README: all listed values are machine-learned estimates of what the stated method would give and should not be cited as calculations or measurements. Some random noise has been added.

Surrogate r2SCAN+rVV10 predicts the relaxed separation energy per unit area for the W(110)/tungsten carbide-type TaN(10-10) boundary decorated with 3.6e14 B atoms per square centimetre (remark: this method has passed no lab check, and failed one on pairs that react) to be about 3.0 J/m2.
The surrogate r2SCAN result for the relaxed interfacial work of separation of ZrO2(-111) (baddeleyite structure) coated with Ag(001), with S at 1/3 monolayer coverage at the boundary (remark: not checked against measurements) is 0.2 J/m².
According to surrogate r2SCAN, the relaxed film-substrate work of separation for the Pt(111)/baddeleyite-type HfO2(-111) junction incorporating Al at a coverage of 1/3 ML (remark: not checked against measurements) equals 1.48 J/m².
The surrogate r2SCAN+rVV10 separation energy per unit area (after relaxation, impurity kept on the side that minimizes the energy) for the Y(0001)/β-YF3-type YF3(010) interface after the addition of Cl impurities at 9.9e14 cm⁻² (remark: this method failed a lab check: a work of adhesion's change between two substrates) is 0.36 J/m².
Turning to the VSi2 (CrSi2 type)/SiGe(001) heterointerface hosting interstitial F (remark: an idealized interface), the surrogate r2SCAN segregation energy (final minus initial energy as the dopant leaves the semiconductor interior for the best interface site) amounts to -1.68 eV.
Modelling the TiAl(101)/Hf-ended orthorhombic perovskite-type SrHfO3(101) boundary decorated with B impurities at 1.2e15 cm⁻² (remark: not checked against measurements) with surrogate r2SCAN, one finds that the relaxed adhesion energy (work per area to split the interface, minimized over which surface keeps the impurity) is 1.2 J/m².
The short answer is that the surrogate HSE06 total binding energy (neutral cluster relative to all its separate neutral parts, positive if bound) for a monovacancy with one Bi and three S substituted in its first shell in Ge (Fd-3m) is 8.2 eV.
This section concerns In at a site normally held by Si with the Si monovacancy as its nearest neighbour in orthorhombic Si2N2O, whose binding energy (neutral pair relative to its separate neutral parts, positive if bound) in surrogate HSE06 is 3.1 eV.
Applied to Ag(001)/ZrN(001) (rock salt structure) with a sheet density of 1.2e15 S atoms per cm² between film and substrate (remark: this method has passed no lab check, and failed one on pairs that react), surrogate r2SCAN+rVV10 gives the relaxed work of separation (cost per unit area of detaching the film, with the impurity on the more favourable face) as 1.3 J/m2.
The surrogate HSE06 number for the neutral binding energy (referenced to the two isolated neutral defects, positive if pairing is favoured) of the Na interstitial with a single Sn atom replacing In as its nearest neighbour in zinc-blende InP is 0.4 eV.
The entry for the Se-on-Si substitution at an interface site in the In/Si(111) stack (remark: an idealized interface) records the surrogate r2SCAN dopant segregation energy (positive if the dopant prefers the semiconductor interior to every interface site) as -1.8 eV.
